Sc11SI12 (Amm2) / ML-r2SCAN, quasi-harmonic to first order / direction-averaged linear expansion coefficient αL(300 K) computed with the r2SCAN functional: 17.8 ×10⁻⁶ K⁻¹
G-phase Al16Ni7Sc6 / ML-r²SCAN / αV/3 at 300 K: 10.2 ×10⁻⁶ K⁻¹
Sc2SbTe (C2/c) / ML-r2SCAN, quasi-harmonic to first order / direction-averaged linear expansion coefficient αL(300 K) computed with the r2SCAN functional: 12.2 ×10⁻⁶ K⁻¹
Al12IRuS34Zn15 (P1) / ML-r²SCAN / αV/3 at 300 K: 7.3 ×10⁻⁶ K⁻¹
Cu5In (F-43m) / ML-r2SCAN, quasi-harmonic to first order / direction-averaged linear expansion coefficient αL(300 K) computed with the r2SCAN functional: 19.1 ×10⁻⁶ K⁻¹
GaZn15 (P-6m2) / ML-r²SCAN / αV/3 at 300 K: 24.0 ×10⁻⁶ K⁻¹
LaRuAlSi2 (I-4m2) / ML-r2SCAN, quasi-harmonic to first order / direction-averaged linear expansion coefficient αL(300 K) computed with the r2SCAN functional: 9.3 ×10⁻⁶ K⁻¹
Ba2Zr2WO9 (Ama2) / ML-r2SCAN, quasi-harmonic to first order / direction-averaged linear expansion coefficient αL(300 K) computed with the r2SCAN functional: 7.5 ×10⁻⁶ K⁻¹
IrScZn2 (Pmmn) / ML-r2SCAN, quasi-harmonic to first order / direction-averaged linear expansion coefficient αL(300 K) computed with the r2SCAN functional: 12.5 ×10⁻⁶ K⁻¹
Si3Ti2 (P4132) / ML-r²SCAN / αV/3 at 300 K: 9.4 ×10⁻⁶ K⁻¹
AlBa3NaO11Tm4 (Fd-3m) / ML-r2SCAN, quasi-harmonic to first order / direction-averaged linear expansion coefficient αL(300 K) computed with the r2SCAN functional: 10.0 ×10⁻⁶ K⁻¹
Cr3NiRh2 (P63/mmc) / ML-r²SCAN / αV/3 at 300 K: 10.9 ×10⁻⁶ K⁻¹
CLa5O4 (I4/m) / ML-r²SCAN / αV/3 at 300 K: 9.6 ×10⁻⁶ K⁻¹
CdP2Si chalcopyrite / ML-r2SCAN+rVV10 / αV/3 at 300 K: 4.7 ×10⁻⁶ K⁻¹
BeCu3 (Fm-3m) / ML-r2SCAN, quasi-harmonic to first order / direction-averaged linear expansion coefficient αL(300 K) computed with the r2SCAN functional: 15.5 ×10⁻⁶ K⁻¹
CdDy4Rh (F-43m) / ML-r2SCAN, quasi-harmonic to first order / direction-averaged linear expansion coefficient αL(300 K) computed with the r2SCAN functional: 11.8 ×10⁻⁶ K⁻¹
BeCdS2Te5Zn4 (I-4) / ML-r2SCAN+rVV10, quasi-harmonic to first order / direction-averaged linear expansion coefficient αL(300 K) computed with the r2SCAN functional: 7.8 ×10⁻⁶ K⁻¹
Se3Sn2Tl2 (P213) / ML-r2SCAN, quasi-harmonic to first order / direction-averaged linear expansion coefficient αL(300 K) computed with the r2SCAN functional: 25.1 ×10⁻⁶ K⁻¹
Cu3In3Ni9V (Cmmm) / ML-r2SCAN, quasi-harmonic to first order / direction-averaged linear expansion coefficient αL(300 K) computed with the r2SCAN functional: 13.0 ×10⁻⁶ K⁻¹
Ga7Rh2 (P-31m) / ML-r2SCAN, quasi-harmonic to first order / direction-averaged linear expansion coefficient αL(300 K) computed with the r2SCAN functional: 15.1 ×10⁻⁶ K⁻¹
Fe3Zr (Fm-3m) / ML-r2SCAN, quasi-harmonic to first order / direction-averaged linear expansion coefficient αL(300 K) computed with the r2SCAN functional: 11.8 ×10⁻⁶ K⁻¹
Sr4IrSn (C2/c) / ML-r²SCAN / αV/3 at 300 K: 16.2 ×10⁻⁶ K⁻¹
Ag3Ni (I4/mmm) / ML-r2SCAN, quasi-harmonic to first order / direction-averaged linear expansion coefficient αL(300 K) computed with the r2SCAN functional: 17.9 ×10⁻⁶ K⁻¹
C3MnTi2 (P-3m1) / ML-r2SCAN, quasi-harmonic to first order / direction-averaged linear expansion coefficient αL(300 K) computed with the r2SCAN functional: 6.8 ×10⁻⁶ K⁻¹